trigonal Ag3 O6 Sb1 Sr2 (P3₁12)
functional: ML-HSE06
electronic permittivity: 3.92